* bismuth(0001)/magnesium tantalate (100) Schottky contact: ML-r²SCAN+rVV10 with HSE06 band edges (remark: this method failed a lab check) n-type Schottky barrier 0.30 eV
* HfGe2 on BeTe(110): ML-r2SCAN areal energy density of the interface 0.64 J/m²
* Au₂MgPd₈ (C2/m, monoclinic): ML-PBEsol predicted band-gap energy 0.00 eV
* Bi₃Hf on amorphous alumina: ML-r2SCAN (remark: a learned potential made the glass) work per unit area to separate the interface without relaxation 0.49 J/m²
* Ca₆Hg₅Tl(112) slab (Immm, orthorhombic): ML-RPBE DFT-RPBE CH₃ adsorption energy 0.68 eV
* Mg2Si (Fm-3m), Mg and Si on each other's sites, charge: 0: ML-r2SCAN ΔE for site exchange of a nearby atom pair 4.33 eV
* Cr₄La₅Mg₁₂O₂₇Pr (Pm, monoclinic): ML-HSE06, on the structure from r²SCAN+U high-frequency dielectric constant 3.94
* AlₓGa₁₋ₓAs (x = 0.375)–In₀.₁₈₇₅Al₀.₈₁₂₅As₀.₈₇₅P₀.₁₂₅ heterointerface, (001) orientation, at the in-plane lattice constant of GaAs: ML-HSE06 + SOC (remark: this method failed a lab check) ΔEc (second layer relative to the first layer) -0.18 eV
* Be₁₅Cu₃Hf₁₀NbTc (Cm, monoclinic): ML-r2SCAN shear elastic modulus 92 GPa
* Zr₃Ti on amorphous alumina: ML-r2SCAN (remark: a learned potential made the glass; this method failed a lab check) gate electrode EWF 3.69 eV
* Co₂O₇Ta₂(201̄) slab (C2/m, monoclinic), from the bulk band edges: ML-HSE06 ionisation energy 7.91 eV
* Hf₅Rh₄V (P4/mmm, tetragonal): ML-r2SCAN plasma frequency 3.70 eV
* calcium oxide (001)–strontium(001) interface: ML-r²SCAN+rVV10 (remark: this method failed a lab check) separation work 0.41 J/m²
* hafnium on amorphous hafnium silicate: ML-r2SCAN (remark: a learned potential made the glass; this method failed a lab check) gate electrode EWF 3.89 eV
* Fm-3m Cu(111) on I-42d CuAlTe2(103): ML-r²SCAN+rVV10 (remark: this method failed a lab check) ideal work of separation (W_sep) 1.53 J/m²
* AsMnRb (P4/nmm, tetragonal): ML-r²SCAN+rVV10 average lattice thermal conductivity κL at 300 K without isotope scattering (Boltzmann transport equation, r2SCAN) 4.2 W/(m K)
* Al₂SiO₅(001)–bismuth(0001) interface: ML-r²SCAN+rVV10 with HSE06 band edges n-type Schottky barrier 3.47 eV
* Zr on H-terminated diamond(001): ML-r²SCAN with HSE06 band edges (remark: this method failed a lab check) n-type Schottky barrier 4.23 eV
* Dy₂O₆RhSc (Cmcm, orthorhombic): ML-r²SCAN+U (remark: without LO-TO splitting) top zone-centre optical mode 703 cm-1
* In0.75Ga0.25As/GaAs0.5625P0.4375 on GaAs(001): ML-HSE06 + SOC (remark: this method failed a lab check) ΔEc (second layer relative to the first layer) 0.78 eV
* Al₈Au₃₂TmY₃ (P2, monoclinic): ML-r2SCAN (remark: 4f levels left out) predicted band-gap energy 0.00 eV
* B₃Hf₁₅WZr₅ (Amm2, orthorhombic): ML-r2SCAN bulk resistivity at room temperature 156 μΩ cm
* AlAs0.5625P0.4375/In0.375Al0.625As0.9375P0.0625 on Al0.875Ga0.125As(001): ML-HSE06 + SOC (remark: this method failed a lab check) ΔEv (first layer relative to the second layer) -0.47 eV
* CN₈Ti₇ (Fm3̄m, cubic), C–Ti antisite pair, charge: 0: ML-r2SCAN ΔE for site exchange of a nearby atom pair 6.82 eV